None of the values below was calculated or measured; each is a machine-learned estimate of what the named method would yield. Some random noise has been added.

Modelling In on the W sublattice directly beside an added Zn atom on top of the layer in monolayer WSe2 (remark: all defects neutral) with surrogate HSE06, one finds that the defect-defect binding energy is 1.7 eV.
Here the pair stabilization energy (energy saved by combining two neutral defects into a neutral complex) for a pair of adjacent defects in 4H-SiC comprising Mo at a site normally held by Si and N substituting for C is given by surrogate HSE06 as about 2.73 eV.
The defect-pair binding energy obtained with surrogate HSE06 for a pair of adjacent defects in Si2N2O (Cmc21) comprising Nb at a site normally held by Si and the Nb-on-Si substitution (remark: all defects neutral) is 1.2 eV.
Going by surrogate HSE06, the pair dissociation energy (energy needed to split the neutral pair into isolated neutral defects) for the Sc_i defect and Si substituting for Zn side by side in ZnTe (F-43m) should be 0.7 eV.
The value we adopt for the surrogate HSE06 association energy (energy released on pairing, with all species neutral) of a single C atom replacing S directly beside Fe on the Mo sublattice in bulk 2H-MoS2 is 1.36 eV.
